Estimated by a model fitted to DFT

When C2/m Ga2O3(100) on P4/nmm PbClF(001) is calculated with estimated r²SCAN+rVV10, the work of separation is 0.37 J/m².
We ran estimated r²SCAN+rVV10 on NaBr(110) (Fm-3m) on SrMg2Sb2(0001) (P-3m1) and found that its work of separation is 0.43 J/m².
When Fm-3m MgSe(100) on Fm-3m KCl(100) is calculated with estimated r²SCAN+rVV10, the work of separation is 0.25 J/m².
When Ir2Si(001) (Pnma) on KYS2(10-11) (R-3m) is calculated with estimated r²SCAN+rVV10 (remark: this method failed a lab check: work of separation), the work of separation is 1 J/m².
We ran estimated r²SCAN+rVV10 on La2O2S(0001) (P-3m1) on La2O3(01-11) (P-3m1) and found that its work of separation is 1.4 J/m².
When ZrAl3(001) (I4/mmm) on Al(111) (Fm-3m) is calculated with estimated r²SCAN+rVV10, the work of separation is 2.22 J/m².
We ran estimated r²SCAN+rVV10 on P-3m1 Ta2C(10-10) on P21/c TaON(100) (remark: this method failed a lab check: work of separation) and found that its work of separation is 3.22 J/m².
When Zr3GeO8(001) (I-42m) on LiZnN(110) (F-43m) is calculated with estimated r²SCAN+rVV10, the work of separation is 1.19 J/m².
When Ti-ended Mn5Si3-type Ti5Si3(10−11) with a Bi(0001) overlayer is calculated with estimated r²SCAN+rVV10 (remark: this method has passed no lab check, and failed one on pairs that react), the work of separation is 1.65 J/m².
When NbC(100) (Fm-3m) on Pd2B(010) (Pnnm) is calculated with estimated r²SCAN+rVV10, the work of separation is 2.15 J/m².
We ran estimated r²SCAN+rVV10 on CoSn(10-10) (P6/mmm) on Mo(100) (Im-3m) and found that its work of separation is 4.02 J/m².
We ran estimated r²SCAN+rVV10 on R-3c InF3(10-14) on Pnma Ba3GeO(010) and found that its work of separation is 1.87 J/m².
We ran estimated r²SCAN+rVV10 on TiGe2(111) (Fddd) on Ni3Se2(11-20) (R32) and found that its work of separation is 2.71 J/m².
When P63/mmc Pt2B(10-10) on Pnma BaI2(001) is calculated with estimated r²SCAN+rVV10 (remark: this method failed a lab check: work of separation), the work of separation is 0.61 J/m².
We ran estimated r²SCAN+rVV10 on PtAs2(110) (Pa-3) on Ca3BiN(110) (Pm-3m) and found that its work of separation is 1.15 J/m².
When SrTl(100) (Pm-3m) on Cu6Sn5(001) (C2/c) is calculated with estimated r²SCAN+rVV10, the work of separation is 1.73 J/m².
We ran estimated r²SCAN+rVV10 on CaMoO4(112) (I41/a) on CaZnF4(112) (I41/a) and found that its work of separation is 1.12 J/m².
When P63mc GaN(0001)A on Pmn21 Cu3PSe4(010) is calculated with estimated r²SCAN+rVV10, the work of separation is 0.94 J/m².
We ran estimated r²SCAN+rVV10 on Mg(10-10) (P63/mmc) on SrGa4(103) (I4/mmm) and found that its work of separation is 1.29 J/m².
We ran estimated r²SCAN+rVV10 on wolframite-type MgWO4(010) with a K(110) overlayer (remark: this method failed a lab check: a work of adhesion's change between two substrates) and found that its work of separation is 0.56 J/m².
We ran estimated r²SCAN+rVV10 on Fm-3m TaC(100) on Fm-3m LaP(100) (remark: this method failed a lab check: work of separation) and found that its work of separation is 1.13 J/m².
When Tm(0001) (P63/mmc) on RbH(100) (Fm-3m) is calculated with estimated r²SCAN+rVV10 (remark: this method failed a lab check: work of separation), the work of separation is 0.97 J/m².
When P63/mmc Tm(0001) on P63/mcm Ta5N6(0001) is calculated with estimated r²SCAN+rVV10, the work of separation is 3.33 J/m².
When X1 oxyorthosilicate-type La2SiO5(100) with an Ag(111) overlayer is calculated with estimated r²SCAN+rVV10 (remark: this method failed a lab check: a work of adhesion's change between two substrates), the work of separation is 0.75 J/m².